Surrogate-model predictions

surrogate HSE06 predicts that F on N's site next to I on N's site in BN (F-43m) has a pair binding energy (F(N)[-1] + I(N)[0] -> (F(N)-I(N))[-1], > 0 is attractive) of 2.9 eV.
ML-estimated HSE06 predicts that the titanium–selenium complex (Ti(Hf)–Se(O)) in ferroelectric orthorhombic HfO2 has a pair binding energy (Fermi level at the host's own trapped hole's level, > 0 is attractive) of 0.88 eV.
estimated HSE06 gives C on La's site next to Hf on La's site in hexagonal La2O3 (P-3m1) a pair binding energy (n-type limit, E_F = E_c, > 0 is attractive) of 0.74 eV.
surrogate HSE06 predicts that B on Hf's site next to Mn on Zr's site in HfZrO4 (Pc) (an ordered alloy) has a pair binding energy (B(Hf)[0] + Mn(Zr)[0] -> (B(Hf)-Mn(Zr))[0], > 0 is attractive) of 0.91 eV.
ML-HSE06 predicts that the tantalum–sodium complex (Ta(In)–Na(Ga)) in CuAu-I ordered InGaAs2 (an ordered alloy) has a pair binding energy (neutral pair from neutral constituents, > 0 is attractive) of 1.84 eV.
ML-estimated HSE06 predicts that the sodium–arsenic complex (Na(i)–As(O)) in alpha-quartz SiO2 (#154) has a pair binding energy (n-type limit, E_F = E_c, > 0 is attractive) of 0.61 eV.
surrogate HSE06 gives the indium–gallium complex (In(Ca)–Ga(Ca)) in cubic CaF2 a pair binding energy (E_F = E_v + E_g/2, > 0 is attractive) of -0.17 eV.
surrogate HSE06 predicts that Nb on In's site next to P on O's site in bixbyite In2O3 (Ia-3) has a pair binding energy (Nb(In)[+2] + P(O)[+5] -> (Nb(In)-P(O))[+7], > 0 is attractive) of -2.52 eV.
estimated HSE06 gives the antimony–niobium complex (Sb(Zn)–Nb(In)) in monoclinic InGaZnO4 (#10) (an ordered alloy) a pair binding energy (Nb(In)[+2] + Sb(Zn)[+1] + e⁻ -> (Nb(In)-Sb(Zn))[+2], > 0 is attractive) of -0.31 eV.
ML-predicted HSE06 gives the chromium–selenium complex (Cr(i)–Se(Si)) in Si-I a pair binding energy (n-type limit, E_F = E_c, > 0 is attractive) of 0.98 eV.
ML-predicted HSE06 predicts that Ga on O's site next to In on Ti's site in rutile TiO2 (P42/mnm) has a pair binding energy (Ga(O)[+5] + In(Ti)[-1] -> (Ga(O)-In(Ti))[+4], > 0 is attractive) of 0.56 eV.
ML-predicted HSE06 gives the zirconium–zirconium complex (Zr(Ga)–Zr(Ga)) in cubic GaAs a pair binding energy (n-type limit, E_F = E_c, > 0 is attractive) of -0.08 eV.
ML-HSE06 predicts that the potassium–molybdenum complex (K(i)–Mo(Be)) in bromellite (BeO) has a pair binding energy (n-type limit, E_F = E_c, > 0 is attractive) of 1.83 eV.
ML-predicted HSE06 predicts that the zinc–carbon complex (Zn(Zr)–C(O)) in baddeleyite (ZrO2) has a pair binding energy (neutral pair from neutral constituents, > 0 is attractive) of 5.88 eV.
surrogate HSE06 gives the silicon–iron complex (Si(Al)–Fe(La)) in rhombohedral LaAlO3 (#167) a pair binding energy (Fe(La)[-3] + Si(Al)[+1] -> (Fe(La)-Si(Al))[-2], > 0 is attractive) of 0.5 eV.
estimated HSE06 predicts that the molybdenum–indium complex (Mo(W)–In(W)) in 2H-WSe2 has a pair binding energy (p-type limit, E_F = E_v, > 0 is attractive) of -0.03 eV.